Properties predicted by machine learning for real and hypothetical materials:

formula	symmetry	method	bulk modulus [GPa]
cubic Zr26TiO54	No. 225	ML-r2SCAN	224